Machine-learning estimates for real and hypothetical materials (not calculations)

ML-r2SCAN meta-GGA predicts that Cu2CdGeTeS3 in Cm (at 300 K) has a median phonon group velocity (heat-carrying modes) of 2.18 km s⁻¹.
ML-r2SCAN meta-GGA predicts that Zr2Fe3In in P63/mmc has a solar absorptivity of the opaque material of 41.2 %.
ML-r2SCAN meta-GGA predicts that Sc2NiRu in Amm2 has an Im ε_inter at ħω = 1 eV of 45.7.
ML-r2SCAN meta-GGA gives BaMg2F7 in C2/m a ratio of bulk modulus to shear modulus of 2.30.
ML-r2SCAN meta-GGA predicts that FrV3O8 in P2_1/m (at 300 K) has a phonon thermal conductivity κ_ph in grains of size 100 nm of 1.44 W/(m·K).
ML-r2SCAN meta-GGA gives a neutral Sn vacancy in La6Ni2Sn in Immm (Sn-rich) a ΔE_f without atomic relaxation of 2.81 eV.
ML-r2SCAN+rVV10 with HSE06 band edges predicts that Fm-3m Fe3Si(110) on a C2/m Lu2Si2O7(110) substrate (remark: this method failed a lab check) has a p-type Schottky barrier height of 4.53 eV.
ML-r2SCAN meta-GGA gives Hg3Ga2S6 in R3 a maximum e_31,f of a clamped film of 0.52 C/m².